Estimated by a model fitted to DFT

Task: estimate the ML-predicted HSE result for the C-W pair (C_O–W_Sn) in alpha-SnO.
Answer: binding energy (positive if they attract) (C_O(0) + W_Sn(+1) → C_O–W_Sn(+1)) 0.61 eV

Q: What does ML-estimated HSE give for the Cl-Nb pair (Cl_O–Nb_Zr) in monoclinic ZrO2 (P21/c)?
A: The binding energy (positive if they attract) (Fermi level at the conduction band's bottom) is 0.53 eV.